Machine-learning estimates, not calculations

Task: estimate the ML-estimated r2SCAN+rVV10 result for Nb5N6(0001) on Cs2GeF6(111) (remark: this method failed a lab check: work of separation).
Answer: work of separation (WoS) 0.81 J m-2

Q: What does ML-estimated r2SCAN+rVV10 give for NaCl(110) on GaAs(100)?
A: The work of separation (WoS) is 0.5 J m-2.